Crystal & Symmetry & Case & Functional & Remark & Result \\
\hline
NbSe2/1L ZrS2 contact & - & - & ML-r2SCAN+rVV10 with HSE06 band edges & this method failed a lab check & Schottky barrier height for electrons 0.69 eV \\
Ga4As3P & P-43m, No. 215 & niobium replacing gallium & an ML model of the study of a defect (r2SCAN, against HSE06's band edges) & further charges may be stable & formation energy of the defect with the Fermi level at mid-gap, under growth conditions that favour it 2.75 eV \\
a-Si-Y-O-N (cation ratio Si:Y = 55:45, N/(N+O) = 0.65) & - & - & ML-r2SCAN with HSE06's shift & a learned potential made the glass; this method failed a lab check & predicted E_Tauc 4.00 eV \\
chromium sesquiselenide & P-31c, No. 163 & (2-1-14) surface, from the bulk band edges & ML-r2SCAN meta-GGA & - & ionisation energy 5.44 eV \\
La3BO6 & Cmc2_1, No. 36 & lanthanum vacancy migration, ion charge: 3, path: the easiest & ML-r2SCAN on a learned potential's paths & - & migration energy ΔEm 1.87 eV \\
interface between InTi and a-Al2O3, with 4.5 interfacial O atoms per nm² & - & - & ML-r2SCAN meta-GGA & a learned potential made the glass; this method failed a lab check & metal gate effective work function 4.18 eV \\
Sr7Y6SF30 & R-3, No. 148 & - & ML-r2SCAN meta-GGA & - & hole effective mass mh* 18.9 mₑ \\
Th2Ru4IrB4 & Fmmm & (102) surface & ML-r2SCAN meta-GGA & - & work function Φ 3.87 eV \\
Ba2MnTaO6 & I4/mmm, No. 139 & - & ML-r2SCAN+U and HSE06 & - & static k value 29.3 \\
La3Y3WO12 & R-3, No. 148 & - & ML-HSE06 hybrid DFT & without LO-TO splitting & top zone-centre optical mode 779 cm⁻¹ \\
LaAgSe2 & Cc, No. 9 & neutral silver vacancy, in the silver-rich limit & ML-r2SCAN meta-GGA & - & defect formation energy 0.67 eV \\
GGG & Ia-3d, No. 230 & (100) surface & ML-r2SCAN meta-GGA & - & ionisation energy 5.84 eV \\
Li2MgO2 & P-3m1, No. 164 & lithium vacancy migration, ion charge: 3, path: the easiest & ML-r2SCAN on a learned potential's paths & - & migration energy ΔEm 0.59 eV \\
LiAgCdAl2S5 & C222, No. 21 & strontium replacing silver, growth conditions most conducive to defect formation & ML-r2SCAN with HSE06 band edges & further charges may be stable & formation energy with the Fermi level at midgap 1.48 eV \\
GdAl & Pbcm, No. 57 & (100) surface & ML-r2SCAN meta-GGA & - & surface energy γ 1.22 J/m2 \\
interface between crystalline Hf3ZrN4 and a-ZrO2 & - & - & ML-r2SCAN meta-GGA & a learned potential made the glass & unrelaxed W_sep 2.94 J/m2 \\
Na2MgSnSe4 & I-42m & - & ML-DFT (PBEsol) & - & shear modulus 11.3 GPa \\
junction between AlGaSb (Al fraction 0.375) and In0.125Al0.875As0.1875Sb0.8125 grown on GaSb(001) & - & - & ML-HSE06+SOC & this method failed a lab check & conduction band offset (In0.125Al0.875As0.1875Sb0.8125 relative to Al0.375Ga0.625Sb) 0.09 eV \\
MgSiP & R3m & (11-20) surface & ML-r2SCAN meta-GGA & - & surface energy γ 0.69 J/m2 \\
CuSb2P3 & Imm2, No. 44 & (010) surface & ML-r2SCAN meta-GGA & - & surface energy γ 0.31 J/m2 \\
CaCe2C & P-3m1 & - & ML-r2SCAN meta-GGA & - & ωp 2.07 eV \\
cubic Bi2Ru2O7 (100)/cubic SrS (100) & - & - & ML-r2SCAN+rVV10 & this method failed a lab check & ideal work of separation 0.84 J/m2 \\
LiPdTe2 & P-3m1, No. 164 & - & ML-r2SCAN+rVV10 & - & predicted VBM–CBM gap 0.00 eV \\
junction between AgNbO3 and BiScO3 grown on BaTiO3(001) & - & - & an ML model of a dielectric-dependent hybrid+SOC & this method failed a lab check & valence band offset (AgNbO3 relative to BiScO3) 0.01 eV \\
BiWBO6 & P2_1, No. 4 & - & ML-r2SCAN+U & - & shear modulus 40.7 GPa \\
a-Ti0.6Sc0.4O1.8 gate dielectric on GaN & - & - & ML-r2SCAN with hybrid band edges & a learned potential made the glass; this method failed a lab check & conduction band offset (CBO, Ti0.6Sc0.4O1.8 relative to GaN) 0.90 eV \\
K3LiPb2O6 & C2/m, No. 12 & (20-3) surface & ML-r2SCAN meta-GGA & - & surface energy γ 0.53 J/m2 \\
CsLiPaSe3 & Cmcm, No. 63 & protactinium-on-cesium antisite & ML-r2SCAN with HSE06 band edges & further charges may be stable & (+1/0) donor level above the valence band 1.75 eV \\
ScPd2Te2 & Pnma & - & ML-r2SCAN meta-GGA & - & shear modulus 19.4 GPa \\
Cu2SrSiTe4 & P31m, No. 157 & - & ML-evGW0 & - & predicted VBM–CBM gap 1.10 eV \\
Sr2RuAu & P4/mmm & neutral Au vacancy, Au-rich & ML-r2SCAN meta-GGA & - & defect formation energy 1.14 eV \\
Lu2(CO3)3 & R32, No. 155 & - & ML-r2SCAN meta-GGA & - & bulk modulus K 82 GPa \\